Estimates, from a fitted model

Columns: ML-estimated θ_D [K]; ML-estimated melting temperature [K]; ML-estimated highest phonon frequency [cm-1]; ML-estimated mean atomic volume [Å³]; ML-estimated formation enthalpy [eV/atom]
LaSb2Ir3, 237 2000 215 19.8 -0.60
Sc4Fe2O, 373 1400 430 16.5 -1.04
ZrP1.2N0.8, 544 1900 587 14.1 -1.25
Y3Ir4Si4 (I-43m), 306 2200 434 17.3 -1.06
Au0.09Pt0.91Te2, 198 1300 173 25 -0.27
Pr3.84Mo0.16Co2In0.985Si4, 309 1500 369 21 -0.72
Ba0.42Ni4Sb9.7Sn2.3, 253 1000 221 23 -0.25
Mn1.9Co0.1GeC, 470 1400 663 11.4 -0.14
MgPtTa, 250 1900 304 17.0 -0.56
EuFe2As1.4P0.6, 265 1400 337 17.8 -0.75
orthorhombic Lu0.17Sc0.83MnGe (Pnma), 380 1700 295 17.2 -0.66
AgCu4O4, 268 1300 638 12.0 -0.65
Pt4Ce3, 174 1700 175 22 -1.13
PrPt2Te2Tl, 177 1400 179 25 -0.87
RhHoSi2, 349 1900 404 16.9 -0.95
CsCo2As2, 247 1300 310 22 -0.41